Surrogate-model predictions

crystal & symmetry & case & method & result \\
\hline
polar orthorhombic HfO2 & - & Ta substituting for Hf and In on the Hf sublattice side by side & ML-HSE06 & binding energy of the pair in charge state +1 0.11 eV \\
zinc-blende GaP & F-43m & nearest-neighbour configuration of an interstitial Be atom and one Cl atom in place of a host P atom & ML-HSE06 & stabilization energy of the pair in Cl_P(0) + Be_i(0) → Cl_P–Be_i(0) 0.78 eV \\